Surrogate-model predictions

formula  functional  remark  work of separation [J/m²]
TiO2(100) [P4_2/mnm] with a NiGe(001) overlayer  ML-estimated r²SCAN+rVV10  this method failed a lab check: work of separation  0.79
Ge(110) with a CuAlSe2(101) overlayer  ML-estimated r²SCAN+rVV10  -  1.02
Pd16S7(110) with a Nb3Pt(110) overlayer  ML-estimated r²SCAN+rVV10  -  4.41
R3m MoS2(0001) on Cmc21 Zn2PN3(100)  ML-estimated r²SCAN+rVV10  -  0.44
BaPd(010) with a Co2Si(101) overlayer  ML-estimated r²SCAN+rVV10  -  1.96
Ag(111) on YAlO3(010) (orthorhombic perovskite structure)  ML-estimated r²SCAN+rVV10  this method failed a lab check: a work of adhesion's change between two substrates  1.4
Sr2TiO4(001) with a LaCuO2(01-12) overlayer  ML-estimated r²SCAN+rVV10  -  1.09
P63/mmc PtSn(10-11) on Fm-3m Fe3Si(100)  ML-estimated r²SCAN+rVV10  -  3.79
Cs2HgO2(001) with a Pd2Ge(10-10) overlayer  ML-estimated r²SCAN+rVV10  this method failed a lab check: work of separation  0.51
Sr2TiO4(001) (K2NiF4 structure) covered by Sr(111)  ML-estimated r²SCAN+rVV10  this method failed a lab check: a work of adhesion's change between two substrates  0.82
K2O(110) with a ThSe2(100) overlayer  ML-estimated r²SCAN+rVV10  -  0.45
Pd(100) with a HfMo2(111) overlayer  ML-estimated r²SCAN+rVV10  -  5.5
ZnGa2O4(001) (spinel structure) covered by RuAl(110)  ML-estimated r²SCAN+rVV10  this method failed a lab check: a work of adhesion's change between two substrates  1.4
Pt2Ge3(100) with a LaMg(110) overlayer  ML-estimated r²SCAN+rVV10  -  3.03
TeO3(0001) with an InF3(0001) overlayer  ML-estimated r²SCAN+rVV10  -  1.54
HgCdTe2(100) [zincblende (110)] with a LuMg(110) overlayer  ML-estimated r²SCAN+rVV10  this method failed a lab check: work of separation  1.92
Ag(100) with a Co2MnGe(100) overlayer  ML-estimated r²SCAN+rVV10  -  3.26
NiB(110) with a Ta2N(10-10) overlayer  ML-estimated r²SCAN+rVV10  -  3.7
Ag3Sn(100) with a TaN(10-10) [P-6m2] overlayer  ML-estimated r²SCAN+rVV10  -  0.98
Cs2ZrCl6(110) with a VNi3(001) overlayer  ML-estimated r²SCAN+rVV10  this method failed a lab check: work of separation  0.5
CrB4(101) with a LaCuO3(01-12) overlayer  ML-estimated r²SCAN+rVV10  -  5
As2Te3(001) with a HfSe3(101) overlayer  ML-estimated r²SCAN+rVV10  -  0.33
P-6m2 WC(10-10) on Pnma CoB(001)  ML-estimated r²SCAN+rVV10  -  4.46
NiGe(111) (MnP structure) covered by Zn(0001)  ML-estimated r²SCAN+rVV10  this method has passed no lab check, and failed one on pairs that react  1.38
Pm-3m Pd3Sn(110) on P-43m Cu3NbSe4(110)  ML-estimated r²SCAN+rVV10  this method failed a lab check: work of separation  1.46
Li2O(111) with a RbNdS2(10-14) overlayer  ML-estimated r²SCAN+rVV10  -  0.4
YPd3(110) with a LuMg(110) overlayer  ML-estimated r²SCAN+rVV10  -  4.03
Cmcm CaTi2O4(010) on P63/mmc Ti(10-11)  ML-estimated r²SCAN+rVV10  -  4.05
cubic CdSe(110) with an YMg(100) overlayer  ML-estimated r²SCAN+rVV10  this method failed a lab check: work of separation  2.49
HfIr3(110) with an Ag(110) overlayer  ML-estimated r²SCAN+rVV10  -  3.86
BaPbO3(121) with a cubic ZrO2(110) overlayer  ML-estimated r²SCAN+rVV10  -  2.04
Y-ended YB2(0001) (aluminium diboride structure) covered by Na(110)  ML-estimated r²SCAN+rVV10  this method has passed no lab check, and failed one on pairs that react  0.93